# Estimates from a network trained on simulations for possibly hypothetical materials (not first-principles results)

amorphous Ge$_{24}$As$_{16}$Te$_{60}$ (at.%) / ML-r2SCAN meta-GGA (remark: a learned potential made the glass) / low-frequency dielectric constant 23.3
amorphous HfO$_{2}$–La$_{2}$O$_{3}$–Al$_{2}$O$_{3}$ (71 mol% HfO$_{2}$, 25.2 mol% La$_{2}$O$_{3}$, 3.9 mol% Al$_{2}$O$_{3}$) / ML-r2SCAN meta-GGA (remark: a learned potential made the glass) / low-frequency dielectric constant 21.0